Approximate values: calculated results with some random noise added.

Here the n-SBH change for Sb for Si in plane 2 (site 4, with 3 Ti and 3 Si as neighbours) at a contact of amorphous Ti0.50Si0.50 on Si, sample 14 is given by approximate r2SCAN (VASP, relaxed, cutoff ev: 420, force limit: 0.015, spin orbit: False) as 0.1 eV.
Result for sample 11 of silicon contacted by amorphous Ti<sub>0.50</sub>Si<sub>0.50</sub> with the Si atom at site 3 of plane 1 (adjacent to 6 Ti and 2 Si) replaced by P, approximate HSE06 + SOC level, n-SBH change: about -0.1 eV.
Approximate HSE06 + SOC predicts the n-SBH change for Sb substituting for Si in atomic plane 5 of the interface between amorphous Ti<sub>0.33</sub>(Si,Ge)0.67 and Si<sub>0.5</sub>Ge<sub>0.5</sub> (site 1, coordinated by 1 Ge and 3 Si, sample 4) to be -0.96 eV.
This section concerns B substituting for Si in atomic plane 3 of the interface between amorphous Ti<sub>0.62</sub>(Si,Ge)0.38 and Si<sub>0.5</sub>Ge<sub>0.5</sub> (site 2, coordinated by 2 Ge and 2 Si, sample 1), whose n-SBH change in approximate r2SCAN (VASP, unrelaxed, k points: 4) is about 0.35 eV.
The n-SBH change for the sulfur interstitial at site 1 (2 Ti, 3 Ge and 2 Si neighbours) in an amorphous Ti<sub>0.62</sub>(Si,Ge)0.38 contact layer on Si<sub>0.5</sub>Ge<sub>0.5</sub> (sample 3), according to approximate r2SCAN (VASP, relaxed), is about -0.2 eV.
What does approximate HSE06 + SOC give for the n-SBH change of the B-doped a-Ti<sub>0.50</sub>Si<sub>0.50</sub>/Si contact (sample 22, dopant on Si site 2 in plane 3, with 4 Si neighbors)? about 0.6 eV.
The approximate r2SCAN (VASP, relaxed, spin orbit: False) number for the n-SBH change of sample 2 of the contact of amorphous Ti<sub>0.50</sub>(Si,Ge)0.50 on Si<sub>0.5</sub>Ge<sub>0.5</sub> with Ge replaced by Sb at plane 4, site 3 (1 Ge and 3 Si neighbours) is about -0.35 eV.
Density functional theory with approximate r2SCAN (VASP, relaxed, spin orbit: False) puts the n-SBH change for the In-doped a-Ni<sub>0.50</sub>Si<sub>0.50</sub>/Si contact (sample 3, dopant on Si site 1 in plane 3, with 4 Si neighbors) at about -0.04 eV.
Evaluating the n-SBH change for In for Si in plane 2 (site 4, with 1 Ti and 4 Si as neighbours) at a contact of amorphous Ti0.50Si0.50 on Si, sample 19 with approximate r2SCAN (VASP, relaxed, spin orbit: False) gives 0.30 eV.
This section concerns sample 3 of the a-Ti<sub>0.33</sub>(Si,Ge)0.67/Si<sub>0.5</sub>Ge<sub>0.5</sub> contact stack with Ga in place of Si in the amorphous layer (site 2, coordination shell of 2 Ti, 3 Ge and 1 Si), whose n-SBH change in approximate r2SCAN (VASP, relaxed) is about 0.0 eV.
